Machine-learning estimates, not calculations

[ML-estimated r2SCAN] InGaZnO4, Re_int [+3], ordered crystalline: migration enthalpy = 1.28 eV
[ML-estimated r2SCAN] ZrO2 [P21/c], vacancy-assisted Be on Zr sites (with V_Zr) carrying total charge -6, monoclinic: kinetic barrier to long-range diffusion = 1.88 eV
[ML-r2SCAN] In2O3 [Ia-3], Ge_i, q = +2, bixbyite: long-range migration barrier = 1.39 eV
[ML-r2SCAN] InGaAs2, W in interstitial configuration, q = +2, ordered zinc-blende: energy barrier for diffusion (excluding formation) = 0.98 eV